Estimated by a model fitted to DFT

Formula	Method	Remark	Ideal work of separation [J/m²]
P63/mcm Hf5Ge3 (10-10) grown on P-3m1 HfS2 (0001)	ML-predicted r2SCAN+rVV10	this method failed a lab check: work of separation	2.02
R-3m Bi (0001) grown on Fm-3m Ag (110)	ML-predicted r2SCAN+rVV10	-	1.06
P63/mmc Lu (0001) grown on Im-3m Na (111)	ML-predicted r2SCAN+rVV10	-	1.11
I4/mmm Y2BiO2 (001) grown on P-6m2 ZrTe (10-10)	ML-predicted r2SCAN+rVV10	-	2.24